These calculated values have been blurred a little, so none is exact

monoclinic hafnium oxide, Ba_Hf-W_Hf associate by approximate HSE06 (remark: some electrons of Ba_Hf–W_Hf(-3) may be the host's own) → binding energy for (Ba_Hf-W_Hf)′′′ formed from Ba_Hf′′ + W_Hf′ (energy cost of separating the pair) 0.22 eV